According to ML-r2SCAN, F12Mg3Rh2 (P-421m) has a bulk modulus B_0 of 83 GPa.